Learned estimates of DFT results for known or invented materials (not calculations):

According to ML-r2SCAN+rVV10 with HSE06 band edges, monoclinic BiVO4(010) covered by orthorhombic Ge2ON2(110) has a conduction band discontinuity ΔEc (positive if higher in Ge2ON2) of 1.11 eV.
According to ML-r2SCAN+rVV10 with HSE06 band edges, orthorhombic RbO(011) covered by orthorhombic Ag2SO4(011), fit 3 has a conduction band discontinuity ΔEc (positive if higher in Ag2SO4) of -1.86 eV.
According to ML-r2SCAN+rVV10 with HSE06 band edges, cubic GaSb(100) covered by tetragonal GeO2(110) has a conduction band discontinuity ΔEc (positive if higher in GeO2) of -0.31 eV.
At the ML-r2SCAN+rVV10 with HSE06 band edges level, rhombohedral SrNiF6(10-10) covered by cubic Y2O3(110) shows a conduction band discontinuity ΔEc (positive if higher in Y2O3) of 4.15 eV.
At the ML-r2SCAN+rVV10 with HSE06 band edges level, tetragonal Zn3P2(100) covered by trigonal SnSe2(0001) shows a conduction band discontinuity ΔEc (positive if higher in SnSe2) of -0.66 eV.
According to ML-r2SCAN+rVV10 with HSE06 band edges, rhombohedral Y6WO12(01-12) covered by orthorhombic ZnCl2(010), fit 2 has a conduction band discontinuity ΔEc (positive if higher in ZnCl2) of 0.57 eV.
According to ML-r2SCAN+rVV10 with HSE06 band edges, P63/mmc InGaO3(11-20) on Fm-3m LiCl(100) has a conduction band discontinuity ΔEc (positive if higher in InGaO3) of -4.35 eV.
According to ML-r2SCAN+rVV10 with HSE06 band edges, Pnma SnSe(100) on P42/mnm MnF2(100) has a conduction band discontinuity ΔEc (positive if higher in SnSe) of -1.41 eV.
At the ML-r2SCAN+rVV10 with HSE06 band edges level, F-43m CdSe(110) on Fm-3m Cs2ZrCl6(110) shows a conduction band discontinuity ΔEc (positive if higher in CdSe) of -1.19 eV.
At the ML-r2SCAN+rVV10 with HSE06 band edges level, cubic KI(100) covered by hexagonal In2Se3(10-10) shows a conduction band discontinuity ΔEc (positive if higher in In2Se3) of -2.23 eV.
According to ML-r2SCAN+rVV10 with HSE06 band edges, F-43m BN(100) on Pnma Sn2S3(001) has a conduction band discontinuity ΔEc (positive if higher in BN) of 3.28 eV.
According to ML-r2SCAN+rVV10 with HSE06 band edges, TiO2(100) (P4_2/mnm) covered by tetragonal NbBO4(100) has a conduction band discontinuity ΔEc (positive if higher in NbBO4) of 0.93 eV.
At the ML-r2SCAN+rVV10 with HSE06 band edges level, rhombohedral RbErO2(10-11) covered by tetragonal K2HgO2(110) (remark: 4f levels left out) shows a conduction band discontinuity ΔEc (positive if higher in K2HgO2) of -1.69 eV.
At the ML-r2SCAN+rVV10 with HSE06 band edges level, tetragonal InPS4(100) covered by cubic InSb(110) shows a conduction band discontinuity ΔEc (positive if higher in InSb) of -1.42 eV.
At the ML-r2SCAN+rVV10 with HSE06 band edges level, tetragonal AgAlSe2(101) covered by hexagonal MoS2(0001) shows a conduction band discontinuity ΔEc (positive if higher in MoS2) of -0.64 eV.
According to ML-r2SCAN+rVV10 with HSE06 band edges, F-43m BN(110) on C2/m Sb2AsS2(20-1) has a conduction band discontinuity ΔEc (positive if higher in BN) of 1.74 eV.
At the ML-r2SCAN+rVV10 with HSE06 band edges level, tetragonal CaO2(001) covered by hexagonal WS2(0001) shows a conduction band discontinuity ΔEc (positive if higher in WS2) of -2.45 eV.
At the ML-r2SCAN+rVV10 with HSE06 band edges level, R-3m TlErS2(0001) on F-43m ZnS(111)B, fit 2 (remark: 4f levels left out) shows a conduction band discontinuity ΔEc (positive if higher in TlErS2) of -0.30 eV.
According to ML-r2SCAN+rVV10 with HSE06 band edges, R-3m YOF(0001) on Fd-3m Sn(100) has a conduction band discontinuity ΔEc (positive if higher in YOF) of 2.69 eV.
At the ML-r2SCAN+rVV10 with HSE06 band edges level, tetragonal MgSb2O6(001) covered by orthorhombic Sr3Sn2O7(100) shows a conduction band discontinuity ΔEc (positive if higher in Sr3Sn2O7) of 0.56 eV.
At the ML-r2SCAN+rVV10 with HSE06 band edges level, P4/nmm Bi2OS2(001) on F-43m GaSb(110) shows a conduction band discontinuity ΔEc (positive if higher in Bi2OS2) of -0.85 eV.
According to ML-r2SCAN+rVV10 with HSE06 band edges, P21/c As2S3(010) on Fm-3m CaSe(100) has a conduction band discontinuity ΔEc (positive if higher in As2S3) of -1.15 eV.
According to ML-r2SCAN+rVV10 with HSE06 band edges, I41/amd ZrSiO4(100) on F-43m InP(111)A, fit 3 has a conduction band discontinuity ΔEc (positive if higher in ZrSiO4) of 1.16 eV.
At the ML-r2SCAN+rVV10 with HSE06 band edges level, Hf2N2O(0001) (P-3m1) covered by SiC(111)B (F-43m) shows a conduction band discontinuity ΔEc (positive if higher in SiC) of -0.36 eV.